Surrogate-model predictions

Crystal	Theory	Remark	Separation work [J m⁻²]
TaN(10-10) [P-6m2]/antifluorite K2Te(111) interface	ML-predicted r2SCAN+rVV10	this method failed a lab check: work of separation	0.39
tetragonal Co2B(110)/rhombohedral RbTbSe2(11-20) interface	ML-predicted r2SCAN+rVV10	this method failed a lab check: work of separation	1.62
cubic LaRu2(111)/α-B6O(0001) interface	ML-predicted r2SCAN+rVV10	this method failed a lab check: work of separation	4.02
anti-ThCr2Si2-type Gd2BiO2(001)/tetragonal ZnF2(100) interface	ML-predicted r2SCAN+rVV10	this method failed a lab check: work of separation	2.44